Task: estimate the ML-r²SCAN+rVV10, from the Fermi surface result for MgIn3N4 [P-43m].
Answer: mean plasma frequency 2.73 eV

Task: estimate the ML-r²SCAN+rVV10 with HSE06 band edges result for Si incorporated on the Ga sublattice (Si_Ga) in GaAlSb2 [P-4m2] (at the allowed chemical potentials that minimize its formation energy) (remark: further charges may be stable).
Answer: ΔH_f (E_F = E_VBM + E_g/2) 0.74 eV